Machine-learning estimates.

Calculations on a (10-11)-oriented surface of trigonal BaBeGeO4 [No. 159] (from the bulk band edges) with ML-HSE06 yield an ionization energy of 6.56 eV.